Rough figures, taken from calculations and perturbed at random

α-quartz SiO2, S on O's site next to interstitial H by approximate HSE06 (remark: the host may rearrange around S_O–H_i(+2)) → binding energy (positive if they attract) (S_O(+1) + H_i(+1) → S_O–H_i(+2)) -1.09 eV
bulk 2H-MoS2, O-on-S substitution adjacent to the Mo monovacancy by approximate HSE06 → transition level below conduction band (-1/-2) 0.97 eV
2H-AlN, B at a site normally held by Al immediately neighbouring a single Si atom replacing Al by approximate HSE06 → +1/0 level relative to the VBM 4.67 eV
bulk hexagonal BN, B_N-N_B pair by approximate HSE06 → distance of the +1/0 level below the conduction band 4.73 eV
β-Ga2O3 in C2/m, Al_Ga-Ga_i pair by approximate HSE06 → binding energy for E_F pinned at the conduction band's bottom 0.06 eV
wurtzite GaN, As_N substitutional defect directly beside substitutional F on the N site by approximate HSE06 → ε(+2/0) above the valence band maximum 2.3 eV
rhombohedral LaAlO3 in R-3c, Hf_Al substitutional defect adjacent to Si occupying one Al site by approximate HSE06 → complex binding energy with E_F at the conduction band's bottom -0.11 eV
zinc-blende SiGe in F-43m, As occupying one Si site paired with a single Sb atom replacing Si at nearest-neighbour distance, an ordered alloy by approximate HSE06 → E_B (neutral) -0.51 eV
B1 MgO, nearest-neighbour pair of interstitial H and a vacancy left by a missing O atom by approximate HSE06 (remark: the atom fills the vacancy) → binding energy of the +1 complex 4.02 eV
zinc-blende CdTe in F-43m, gallium at a cadmium site next to substitutional phosphorus on the tellurium sublattice by approximate HSE06 → binding energy of the complex formed via Ga_Cd(+1) + P_Te(-1) → Ga_Cd–P_Te(0) 0.83 eV
diamond cubic Si in Fd-3m, N_Si substitution by approximate HSE06 → ε(0/-1) referenced to the valence band edge 0.88 eV
β-Si3N4, C substituting for N by approximate HSE06 → depth of the 0/-1 level below the CBM 3.13 eV
cubic Sc2O3, complex of Al on the Sc sublattice and F substituting for O at nearest-neighbour separation by approximate HSE06 → transition level above valence band (0/-1) 5.74 eV
zinc-blende GaAs, complex of Ga in place of one As atom and Zn in place of one Ga atom by approximate HSE06 → binding energy (positive if they attract) (Ga_As(-1) + Zn_Ga(-1) → Ga_As–Zn_Ga(-2)) -0.17 eV
La2O3, diffusing Ru interstitials in the +2 charge state, hexagonal by approximate r2SCAN (remark: If the spin changes on the way, to 2 unpaired electrons, the barrier in r2SCAN could be as low as 2.71 eV; If the spin changes on the way, to 2 unpaired electrons, the barrier in HSE06 could be as low as 2.69 eV) → migration barrier (within the (0 0 1) plane) 3.31 eV
4H-silicon carbide, complex formed by a hydrogen interstitial and a vanadium-for-silicon substitution by approximate HSE06 → pair binding energy (> 0 is attractive) for vanadium$_{\mathrm{Si}}^{×}$ + H$_{\mathrm{i}}$′ ⇌ (vanadium$_{\mathrm{Si}}$–H$_{\mathrm{i}}$)′ 0.9 eV